Compound & Symmetry & System & Functional & IP [eV] \\
\hline
(111)-oriented Sr₂FePaO₆ surface & Fm3̄m, cubic & from the bulk band edges & ML-DFT-r2SCAN & 4.34 \\
(111)-oriented Ca₃MnN₃ surface & Cmcm, orthorhombic & from the bulk band edges & ML-DFT-HSE06 & 3.49 \\
(211)-oriented NaAg₂AsS₄ surface & I4̄2m, tetragonal & from the bulk band edges & ML-DFT-r2SCAN & 5.53 \\
(112̄6)-oriented Y₂Sc₃Cu₅O₁₀ surface & R3, rhombohedral & from the bulk band edges & ML-DFT-r2SCAN & 4.59 \\
(130)-oriented NaO₃ surface & Imm2, orthorhombic & from the bulk band edges & ML-DFT-HSE06 & 6.98 \\
(100)-oriented InAsO₄ surface & I4₁/amd, tetragonal & from the bulk band edges & ML-DFT-HSE06 & 9.45 \\
(113)-oriented Rb₆Hf₃Be₅ZnTe₁₅ surface & P1̄, triclinic & from the bulk band edges & ML-r2SCAN+rVV10 & 4.57 \\
(011)-oriented Rb₃Li₂Pu₃AgSe₉ surface & Cmcm, orthorhombic & from the bulk band edges & ML-r2SCAN+rVV10 & 4.87 \\
Ba2SiSe4 & P21/m & (001) surface, from the bulk band edges & ML-DFT-HSE06 & 4.56 \\
(010)-oriented Ra₄Bi₂O₉ surface & P1̄, triclinic & from the bulk band edges & ML-r2SCAN+U & 4.16 \\
Ac2CoFeO6 & P4/mmm & (101) surface, from the bulk band edges & ML-DFT-HSE06 & 5.32 \\
(011̄2)-oriented CoWF₆ surface & R3̄, rhombohedral & from the bulk band edges & ML-DFT-HSE06 & 7.06 \\
(112)-oriented Na₃Co₂SbO₆ surface & C2/m, monoclinic & from the bulk band edges & ML-DFT-HSE06 & 5.16 \\
(010)-oriented RbHg₂AlSe₄ surface & I222, orthorhombic & from the bulk band edges & ML-r2SCAN+rVV10 & 5.93 \\
(011)-oriented InAlCr₂O₆ surface & P2₁/c, monoclinic & from the bulk band edges & ML-r2SCAN+U & 5.84 \\
(210)-oriented Hf₇RuO₁₆ surface & Fm3̄m, cubic & from the bulk band edges & ML-r2SCAN+U & 5.49 \\
LaScOS2 & Pbcm & (011) surface, from the bulk band edges & ML-DFT-HSE06 & 5.66 \\
(103)-oriented N₂O₂Ga surface & I4/mmm, tetragonal & from the bulk band edges & ML-DFT-HSE06 & 7.53 \\
(100)-oriented Al₅BiP₄ surface & I4̄, tetragonal & from the bulk band edges & ML-r2SCAN+rVV10 & 5.62 \\
GeSb4S7 & P21/m & (102) surface, from the bulk band edges & ML-DFT-HSE06 & 5.67 \\
(011̄3)-oriented TiO₂ surface & P3̄m1, trigonal & from the bulk band edges & ML-r2SCAN+U & 7.84 \\
(110)-oriented Sc₂Ge₂O₇ surface & C2/m, monoclinic & from the bulk band edges & ML-DFT-r2SCAN & 8.05 \\
cavoite (CaV₃O₇) & - & (103)-oriented surface, from the bulk band edges & ML-DFT-HSE06 & 6.82 \\
(010)-oriented NiHfN₂ surface & P1, triclinic & from the bulk band edges & ML-DFT-r2SCAN & 4.26 \\